Estimates from a network trained on simulations for materials that may not exist

formula	functional	remark	modulus of elasticity [GPa]
glassy Ta₀.₅₄Te₀.₂₇Zr₀.₁₉O₂.₂₇	ML-r²SCAN+rVV10	a learned potential made the glass	81
glassy Ag₅Ge₂₄Se₁₇Te₅₄	ML-r²SCAN+rVV10	a learned potential made the glass	22.3
amorphous As14Sb27Te59	ML-r²SCAN+rVV10	a learned potential made the glass	20.7
glassy Ti₀.₅₄Si₀.₃₄Al₀.₁₂O₁.₉₄	ML-r²SCAN+rVV10	a learned potential made the glass	90
glassy Al₀.₇₅Ta₀.₁₅Si₀.₁O₁.₇	ML-r²SCAN+rVV10	a learned potential made the glass	137
amorphous B89Cu11 oxide	ML-r²SCAN+rVV10	a learned potential made the glass	36.8
glassy La₀.₉₁Ti₀.₀₉O₁.₅₄₅	ML-r²SCAN+rVV10	a learned potential made the glass	79
glassy Ga₀.₄Nb₀.₂₅Zn₀.₂₁Al₀.₁₄O₁.₆₄₅	ML-r²SCAN+rVV10	a learned potential made the glass	95
amorphous In24Si54Ge22	ML-r²SCAN+rVV10	a learned potential made the glass	82
amorphous Mg50Zn32In18 oxide	ML-r²SCAN+rVV10	a learned potential made the glass	110
amorphous Sn44Zn42In14 oxide	ML-r²SCAN+rVV10	a learned potential made the glass	115
glassy Zr₀.₇₇Sr₀.₁₃La₀.₁O₁.₈₂	ML-r²SCAN+rVV10	a learned potential made the glass	115
glassy Ga₁₃In₁₅Se₇₂	ML-r²SCAN+rVV10	a learned potential made the glass	24.5
glassy As₂₇Ge₃₄Se₃₉	ML-r²SCAN+rVV10	a learned potential made the glass	28.5
melt-quenched amorphous Ca₄₇Hf₃₉Zr₁₄	ML-DFT (r2SCAN)	a learned potential made the glass; the modulus is about 15% above a fully relaxed glass's	31.2
melt-quenched amorphous Co₂₀Fe₇₂Hf₈	ML-DFT (r2SCAN)	a learned potential made the glass; the modulus is about 15% above a fully relaxed glass's	148
amorphous Te84Pb16 oxide	ML-r²SCAN+rVV10	a learned potential made the glass	38.8
glassy Ta₀.₃₃Y₀.₃₃Ti₀.₂₄Zr₀.₁O₂	ML-r²SCAN+rVV10	a learned potential made the glass	113
glassy Nb₀.₆₈Si₀.₁₈Ti₀.₁₄O₂.₃₄	ML-r²SCAN+rVV10	a learned potential made the glass	68
amorphous Co68Zr32 oxide	ML-r²SCAN+rVV10	a learned potential made the glass	117
melt-quenched amorphous Ba₀.₉Ni₀.₁ (2.336 g/cm3)	ML-r²SCAN+rVV10	a learned potential made the glass	23.1
amorphous Ge92Hf8 oxynitride with 46% N	ML-r²SCAN+rVV10	a learned potential made the glass	103
glassy Hf₀.₈₆Sc₀.₁₄O₁.₉₃	ML-r²SCAN+rVV10	a learned potential made the glass	150
amorphous Si70Hf30 oxide	ML-r²SCAN+rVV10	a learned potential made the glass	73